# Learned estimates of DFT results for known or invented materials

[ML-r2SCAN] Ca5Al4Fe4Si4Ge3 (Imm2): second-order elastic constant C33 = 140 GPa